barium sulphate [#88] by ML-r2SCAN → electron polaron binding 204 meV
Sr2V2S2O13 [Pc] by ML-r2SCAN → electron polaron binding 373 meV
Cs4Na4Si3SnS12 [P-1] by ML-r²SCAN+rVV10 and r²SCAN → electron polaron binding 82 meV
CsPuTeO6 [#74] by ML-r2SCAN → electron polaron binding 157 meV
CaThO3 [R3c] by ML-r2SCAN → electron polaron binding 200 meV
Y2O2(CBr2) [#164] by ML-r2SCAN → electron polaron binding 170 meV
Na5Ac4Ti4O16I [I-4] by ML-r2SCAN → electron polaron binding 323 meV
sodium indate [#141] by ML-r2SCAN → electron polaron binding 88 meV